chalcopyrite CaGeN₂(110)/cubic SrTiO₃(110), fit 2 by ML-r2SCAN+rVV10 with HSE06 band edges => valence offset (film less substrate) 2.03 eV
orthorhombic GdScO₃(001)/hexagonal PbI₂(0001) [4H polytype] by ML-r2SCAN+rVV10 with HSE06 band edges (remark: 4f levels left out) => valence offset (film less substrate) 0.12 eV
rhombohedral KLaS₂(10-14)/cubic Ge(111) by ML-r2SCAN+rVV10 with HSE06 band edges => valence offset (film less substrate) -2.50 eV
cubic BN(110)/B3 BeTe(110) by ML-r2SCAN+rVV10 with HSE06 band edges => valence offset (film less substrate) -2.57 eV